Estimates only: a machine-learned model predicted what each named method would give, and no value below is a calculation or measurement. Some random noise has been added.

[surrogate HSE06] The binding energy (neutral pair relative to its separate neutral parts, positive if bound) for an interstitial Pt atom and B occupying one Si site side by side in SiGe is 1.2 eV.
For the Pb(111)/molybdenum disilicide-type MoSi2(001) junction incorporating 0.44 ML of H (remark: this method has passed no lab check, and failed one on pairs that react), we find the surrogate r2SCAN+rVV10 relaxed interfacial work of separation to be 1.32 J/m2.
The short answer is that the surrogate HSE06 pair binding energy for the product of a single N interstitial falling into the Se monovacancy in zinc-blende ZnSe (remark: all defects neutral) is about 5.2 eV.
Surrogate HSE06 | the Fe_i defect paired with the Cd_Si substitutional defect at nearest-neighbour distance in 4H-SiC (remark: all defects neutral) | binding energy | 3.1 eV
As for Au at an interstitial site at the junction of Pb and Si(111) (remark: an idealized interface), the segregation energy (energy change on moving the dopant from inside the semiconductor to its most stable interface site) with surrogate r2SCAN comes out at -2.57 eV.
Turning to Mg occupying one Si site directly beside a single Y atom replacing Si in SiGe (F-43m) (remark: all defects neutral), the surrogate HSE06 defect-defect binding energy amounts to 0.83 eV.
The table lists the surrogate r2SCAN work of separation after relaxation for the CuPd(110)/PtCoO2(01-12) (delafossite structure) interface after the addition of Cr at a dose of 5.8e14 cm^-2 (remark: not checked against measurements) as 1.9 J/m².
What does surrogate HSE06 give for the binding energy (separated minus paired, all defects neutral) of an interstitial vanadium atom next to a single Se atom replacing Si in Si (Fd-3m)? 0.44 eV.
The table lists the surrogate r2SCAN relaxed work of separation for Cd(0001) bonded to FeSi-type CoSi(110) with 1.1e15 Cl atoms per square centimetre in between (remark: not checked against measurements) as about 0.7 J/m2.
If you need the neutral-state binding energy for the nearest-neighbour pair of Al on a host lattice site and H occupying one Ge site in germanium, surrogate HSE06 gives 1.0 eV.
Surrogate HSE06 predicts the binding energy (drop in energy from two distant neutral defects to one neutral pair) for germanium containing an extra Ti atom between lattice sites and H occupying one Ge site as nearest neighbours to be 2.5 eV.
Checked the surrogate r2SCAN segregation energy (minimum dopant energy over interface sites minus its energy within the semiconductor) for the Ni5Ga3 (relaxed from COD 1523251)/Si(001) heterointerface hosting the Sc interstitial (remark: an idealized interface) and got about -2.35 eV.
For the TiN(001)/SrF2(110) (fluorite structure) interface after the addition of an amount of P equivalent to 1/3 ML (remark: this method failed a lab check: a work of adhesion's change between two substrates), we find the surrogate r2SCAN+rVV10 work of separation after relaxation to be 0.1 J/m².
For Bi substituting for Si at the SiGe(110) face beneath a layer of Cr (bcc) (remark: an idealized interface), the segregation energy (energy change on moving the dopant from inside the semiconductor to its most stable interface site) expected from surrogate r2SCAN is about -0.9 eV.
At the surrogate r2SCAN+rVV10 level, the interfacial work of separation (both surfaces relaxed, impurity retained by the one that binds it more strongly) for rutile-type RuO2(101) covered first with 0.90 ML of C and then with Pd(001) (remark: this method has passed no lab check, and failed one on pairs that react) is 2.39 J/m².
